## CoSnF7 (P43)
ML-r²SCAN+U results
formation energy: -2.40 eV atom⁻¹

## Re3Mn2N (P41212)
ML-r2SCAN results
formation energy: -0.10 eV atom⁻¹

## Sr3Sn4Bi11PSe3 (Pnna)
ML-r²SCAN+rVV10 results
formation energy: -0.48 eV atom⁻¹

## LaNiO3 (Cmc21)
ML-r2SCAN results
formation energy: -2.46 eV atom⁻¹

## Zr2GeC (P63/mmc)
ML-r2SCAN results
formation energy: -0.90 eV atom⁻¹

## C6H16N2O6P2Pb (C2/c)
ML-r²SCAN+rVV10 results
formation energy: -0.70 eV atom⁻¹

## Li2CuRuCl2F6 (P-1)
ML-r²SCAN+rVV10 results
formation energy: -2.09 eV atom⁻¹

## MnPd9Ga2 (P4/mmm)
ML-revTPSS results
formation energy: -0.35 eV atom⁻¹